According to ML-r²SCAN, the (100) surface of tetragonal Li₃GaMg₄ intermetallic in P4/mmm has a surface energy σ of 0.76 J m-2.
According to ML-r²SCAN, the (101̄2) surface of trigonal Mg₃B₁₉N₁₆ in P3̄m1 has a surface energy σ of 2.26 J m-2.